{"formula": "WFe2Ni", "sg": "No. 119", "xc": "ML-DFT-r2SCAN", "highest plasma frequency [eV]": 4.4}
{"formula": "Ba7GaGe2", "sg": "Cmmm", "xc": "ML-DFT-r2SCAN", "highest plasma frequency [eV]": 1.3}
{"formula": "Ir4SnSi3", "sg": "No. 187", "xc": "ML-DFT-r2SCAN", "highest plasma frequency [eV]": 6.9}
{"formula": "RhIr2Al4", "sg": "R-3m", "xc": "ML-DFT-r2SCAN", "highest plasma frequency [eV]": 5.7}
{"formula": "ScFePd6", "sg": "No. 123", "xc": "ML-DFT-r2SCAN", "highest plasma frequency [eV]": 4.3}
{"formula": "Po6NbO12", "sg": "No. 148", "xc": "ML-DFT-r2SCAN", "highest plasma frequency [eV]": 1.7}
{"formula": "Y4CuMo3", "sg": "No. 123", "xc": "ML-DFT-r2SCAN", "highest plasma frequency [eV]": 4.4}
{"formula": "SrNiIn4", "sg": "I-42m", "xc": "ML-DFT-r2SCAN", "highest plasma frequency [eV]": 5.0}